Surrogate-model predictions for possibly hypothetical materials (not simulated directly):

amorphous SiO2/HfO2 with an oxide layer of 75% Ba and 25% Sn; ML-DFT (r2SCAN) (remark: a learned potential made the glass; this method failed a lab check; the HfO2 is largely crystalline); threshold shift: -1.099 V
Pnma Ba3GeO(010) with a Pca2_1 CoAsS(010) overlayer; ML-r2SCAN+rVV10 (remark: this method failed a lab check); work of separation: 1.13 J/m²
Al0.5625Ga0.4375Sb/In0.125Al0.875Sb on GaAs(001); ML-HSE06 with spin–orbit coupling (remark: this method failed a lab check); electron barrier from the first layer into the second: -0.11 eV
Ta(110) on W2C(111); ML-r2SCAN+rVV10 (remark: this method failed a lab check); work of separation: 4.61 J/m²
AuGe3La2Pd4 in P-4m2, tetragonal; ML-DFT (r2SCAN); formation energy: -0.82 eV/atom
amorphous cobalt-hafnium-phosphorus alloy (67 at.% Co, 9 at.% Hf and 24 at.% P); ML-DFT (r2SCAN) (remark: a learned potential made the glass); density: 8.98 g/cm³
AuCu2GaS4 in I-42m, tetragonal, (1 1 0) surface plane; an ML model of the study of adsorption in HSE06+D4 (starting from r2SCAN+rVV10's structures); adsorption energy of O by HSE06+D4: 1.86 eV
P-3m1 MgI2(0001) on P-3m1 MgO2H2(0001); ML-r2SCAN+rVV10 with HSE06 band edges; valence offset (film less substrate): -1.11 eV
Mo(110)/1L-TiS3 junction; ML-r2SCAN+rVV10; unrelaxed work of separation: 5.49 J/m²
Cu2Mg2Y in I4/mmm, tetragonal, neutral Y monovacancy (VY), Y-rich growth conditions; ML-DFT (r2SCAN); formation energy: 3.04 eV
Er3H3O4PbSe3 in P-1, triclinic; ML-r2SCAN+rVV10; mean electron effective mass: 0.52 m_e
O6SiSn2 in C2/c, monoclinic, antisite O on the Sn sublattice (OSn); ML-DD-RSH-CAM (remark: further charges may be stable); transition level above valence band (+1/0): 2.62 eV
Au3Cu2Hf5Pd5 in Amm2, orthorhombic; ML-DFT (r2SCAN); shear modulus: 63 GPa
amorphous Hf54Si32Y14 oxide; ML-r2SCAN+rVV10 (remark: a learned potential made the glass); Young's modulus: 113 GPa
Ca2Ga5La3Y5Zn5 in F-43m, cubic; ML-DFT (r2SCAN); formation energy: -0.49 eV/atom
As2GeSi in P-4m2, tetragonal, substitutional vanadium impurity at the Ge site; ML-r2SCAN+rVV10 with HSE06 band edges (remark: further charges may be stable); transition level above valence band (+1/0): 0.01 eV